Machine-learning estimates for known or invented materials (not first-principles results).

Within ML-DFT-r2SCAN, ScCr4Si2 (P42/mnm) is found to have a real permittivity ε′ at 633 nm of 5.

Cu3RhO6 (P2_1/m) was studied in ML-r²SCAN+U, where its site magnetic moment (max.) equals 0.7 μ_B.

Ca8PdY2 (C2/m) was studied in ML-DFT-r2SCAN, where its minimum plasma frequency equals 1.7 eV.

Within ML-r²SCAN+SOC, Li2Ca2Mg2CdP4 (P-42m) is found to have a spin-orbit-induced spin splitting in the conduction band of 0 meV.